Compound & Space group & Theory & Result \\
\hline
orthorhombic Mn2Pt2Y7 & #44 & ML-r2SCAN & plasmonic figure of merit −ε′/ε″ at 633 nm 0.15 \\
orthorhombic FeZr5 & #65 & ML-r2SCAN & density of states at the Fermi energy including spin-orbit interaction 0.97 per eV per atom \\
monoclinic Mg3NiGeN4 & #8 & ML-r2SCAN & estimated lowest direct bandgap 0.46 eV \\
trigonal TaVZnO6 & #163 & ML-r²SCAN+U & effective mass of holes in the a–b plane 2.70 m_0 \\